ordered GeTe0.8Se0.2 [I4/mmm, tetragonal] by ML-r2SCAN+rVV10 => interband ε2 (0.75 eV) 51
La20Sb6Te3P9S2 [Pmma, orthorhombic] by ML-r2SCAN+rVV10 => interband ε2 (0.75 eV) 7.7